# Machine-learning estimates for real and hypothetical materials (not simulated directly)

[ML-r²SCAN] Ca5Ti5Si2Ge5 [#140]: longitudinal elastic wave velocity (v_l) = 5.84 km s⁻¹
[ML-r²SCAN] Ni2IrZn [#11]: longitudinal elastic wave velocity (v_l) = 5.03 km s⁻¹